Machine-learning estimates, not calculations

Compound  Functional  Remark  Work of separation [J m-2]
Pm-3m VRh3(110) on Pnnm RuSb2(110)  estimated r2SCAN+rVV10  this method failed a lab check: work of separation  3.01
NdCd(100) deposited on TiAl3(001)  estimated r2SCAN+rVV10  -  3.1
F-43m NiMnSb(100) on Fm-3m Ni(111)  estimated r2SCAN+rVV10  -  3.5
V2GaC(0001) deposited on MoP(0001)  estimated r2SCAN+rVV10  -  5.71
Tm(10-11) deposited on SiTe2(0001)  estimated r2SCAN+rVV10  -  2.79
P4/nmm HfSiS(001) on Pnma HfSi(110)  estimated r2SCAN+rVV10  -  0.97
Pd(110) deposited on InPO4(001)  estimated r2SCAN+rVV10  this method failed a lab check: work of separation  1.83
LaMg(110) deposited on Rb2PtCl6(110)  estimated r2SCAN+rVV10  this method failed a lab check: work of separation  2.31